{"formula": "Sc3Al2N4", "sg": "Immm", "case": "(121) surface", "xc": "ML-DFT-PBEsol", "E_surf [J m⁻²]": 1.54}
{"formula": "ScAgAl5", "sg": "Cm", "case": "(001) face", "xc": "ML-DFT-r2SCAN", "E_surf [J m⁻²]": 1.07}